Estimates, from a fitted model

For each compound: ML-estimated band-gap energy [eV]; ML-estimated Young modulus [GPa]; ML-estimated high-frequency dielectric constant; ML-estimated Debye temperature [K]; ML-estimated highest zone-centre phonon frequency [cm-1]
BaAg2GeTeSe3 (P1), 1.39 37 7.4 162 275
Hg<sub>0.5</sub>Cd<sub>0.5</sub>Te, 0.38 38 10 144 151
Ag<sub>3</sub>MoSe<sub>4</sub>F, 1.81 26 6.5 144 402
ZnS<sub>0.43</sub>Se<sub>0.57</sub>, 2.94 80 5.6 296 308
La<sub>2</sub>Te<sub>2.99</sub>S<sub>0.01</sub>, 0.93 67 12 204 161
K<sub>6</sub>GeSb<sub>2</sub>Se<sub>9</sub>, 1.80 21 4.9 160 282
KTlS<sub>2</sub>, 2.26 34 5.3 179 318
Li<sub>3</sub>LaO<sub>4</sub>, 4.19 130 3.6 510 690
CaMo<sub>0.4</sub>W<sub>0.6</sub>O<sub>4</sub>, 4.38 90 3.8 356 926
TbYbO<sub>2.7</sub>S<sub>0.3</sub>, 3.34 180 4.2 378 595
La6Mg(GeSe7)2, 1.92 67 7.0 232 293
La8Bi2Se15, 0.96 79 11 231 196
Ga<sub>2</sub>SiTe<sub>3</sub>, 1.10 36 11 183 429
Y<sub>2</sub>Sr<sub>3</sub>TeO<sub>9</sub>, 4.23 180 3.6 475 740
Ba<sub>5</sub>Re<sub>3</sub>ClO<sub>15</sub>, 2.91 60 3.7 244 976
Ca<sub>2</sub>Bi<sub>2</sub>S<sub>7</sub>, 1.34 60 8 233 379